Crystal, Functional, Remark, Work of separation [J/m²]
P4/nmm SrHBr(001) on R-3c Al2O3(0001), ML-r2SCAN+rVV10, this method failed a lab check, 0.5
tetragonal Ba2ZnN2(001) on cubic LaAlO3(110), ML-r2SCAN+rVV10, this method failed a lab check, 0.6
"trigonal MgI2(0001) on cubic BaSnO3(110), lattice match 2", ML-r2SCAN+rVV10, this method failed a lab check, 0.2
I4/mmm In(001) on F-43m HoNiSb(110), ML-r2SCAN+rVV10, this method failed a lab check, 1.5
"P-3m1 Hf2N2S(0001) on P63mc ZnS(0001)A [4H polytype], fit 2", ML-r2SCAN+rVV10, this method failed a lab check, 1.1
cubic Mo3Ge(100) on orthorhombic Ca2Si(001), ML-r2SCAN+rVV10, this method failed a lab check, 2.3
trigonal SiTe2(0001) on cubic Laves phase ZrW2(111), ML-r2SCAN+rVV10, this method failed a lab check, 3.2
α-Ta(110) on monoclinic LaNbO4(22-1), ML-r2SCAN+rVV10, this method failed a lab check, 2.1
NaCl-type NdSb(100) on orthorhombic NiSi(111), ML-r2SCAN+rVV10, this method failed a lab check, 1.9
cubic ZnSe(100) on orthorhombic Pb2OClF(010), ML-r2SCAN+rVV10, this method failed a lab check, 0.5
monoclinic Y2SiO5(11-1) on orthorhombic HfGeTe4(010), ML-r2SCAN+rVV10, this method failed a lab check, 0.4
Fm-3m Au(111) on I4/m Ba2CaWO6(112), ML-r2SCAN+rVV10, this method failed a lab check, 0.9
"hexagonal MoS2(0001) on β-Mg2Si(110), lattice match 2", ML-r2SCAN+rVV10, this method failed a lab check, 0.4
SiC(100) [F-43m] on tetragonal CuInS2(110), ML-r2SCAN+rVV10, this method failed a lab check, 2.6
trigonal HfS2(0001) on cubic GaAs(110), ML-r2SCAN+rVV10, this method failed a lab check, 0.2
tetragonal Sn(100) on cubic TiN(100), ML-r2SCAN+rVV10, this method failed a lab check, 1.0
"rhombohedral LaCuO2(01-12) on orthorhombic BaTiO3(010), lattice match 2", ML-r2SCAN+rVV10, this method failed a lab check, 1.0
tetragonal MnIr(110) on tetragonal NbPd3(001), ML-r2SCAN+rVV10, this method failed a lab check, 5.1
Pm-3m NdZn(110) on P63/mmc WSe2(0001), ML-r2SCAN+rVV10, this method failed a lab check, 0.8
tetragonal MnIr(110) on rhombohedral Te4O9(0001), ML-r2SCAN+rVV10, this method failed a lab check, 1.7
orthorhombic Gd3NbO7(100) on tetragonal Ba2ZrO4(001), ML-r2SCAN+rVV10, this method failed a lab check, 1.5
hexagonal Ho(0001) on cubic ZrO2(111), ML-r2SCAN+rVV10, this method failed a lab check, 2.2
P21/m HfS3(001) on P3121 Te(10-10), ML-r2SCAN+rVV10, this method failed a lab check, 0.3
I4/mcm Zr2Si(101) on C2/c CaAl4O7(110), ML-r2SCAN+rVV10, this method failed a lab check, 2.1
tetragonal AlInAs2(100) [zincblende (110)] on orthorhombic YAlO3(110), ML-r2SCAN+rVV10, this method failed a lab check, 1.4
orthorhombic Si2N2O(100) on tetragonal ZrO2(101), ML-r2SCAN+rVV10, this method failed a lab check, 3.1
"fcc Au(110) on orthorhombic Ca3VN3(001), lattice match 3", ML-r2SCAN+rVV10, this method failed a lab check, 1.9
hexagonal AlN(10-10) on tetragonal BaO2(001), ML-r2SCAN+rVV10, this method failed a lab check, 1.2
tetragonal MgF2(110) on rhombohedral KNdS2(10-14), ML-r2SCAN+rVV10, this method failed a lab check, 0.5
"tetragonal Sn(101) on monoclinic Ni3Sn4(20-1), lattice match 4", ML-r2SCAN+rVV10, this method failed a lab check, 1.7
zircon-type HfSiO4(110) on cuprite Cu2O(111), ML-r2SCAN+rVV10, this method failed a lab check, 1.2
orthorhombic Pt2Ge3(100) on cubic La2O3(110), ML-r2SCAN+rVV10, this method failed a lab check, 1.4